Estimates, from a fitted model

Table. ML-estimated bulk modulus [gigapascals].
Ti3Si0.8Ge0.2C2: 180
Cr5C2: 253
MnTlS2: 37.5
Al2.01SiO4.43F1.04H0.96: 122
NiF (nickel(I) fluoride): 104
K5YO4: 42.8
KEuSe2: 37.9
GdBiO3: 86
Mg3AgF7: 85
CsGa2Cl7: 10.4
TbCoAs2: 104
FeAsO3: 71
Yb2MgTe2O10: 136
Hf3Zn3H24Se3N16: 33.2
Nb5Te6: 73
NaAsWO6: 68
F2: 4.01
Ca2SbPO6: 63
Cr3SnBr3: 29.2
PdN2 (palladium dinitride): 127
Be4Ge2O7(OH)2 (Cmc21, #36): 77
InSeBr (indium selenobromide): 19.9
CsTa2BAlHO9: 118
KBa2Te4: 21.9
LaP0.89Sb0.11O4: 123
MgSb: 42.1
Fe0.95Ni0.05: 153
Fe2MoO6: 175
Li5Zr2Br13: 16.2
LiCr2InH4O10: 39.5
CaSiAu: 78
Yb6Zn23: 65